Estimated by a model fitted to DFT

| compound | space group | system | functional | energy lowering upon pairing, S_O(0) + Ti_Hf(0) → S_O–Ti_Hf(0) [eV] |
|---|---|---|---|---|
| HfO2 | Pca21 | single Ti atom replacing Hf directly beside a single S atom replacing O | ML-predicted HSE06 | 0.79 |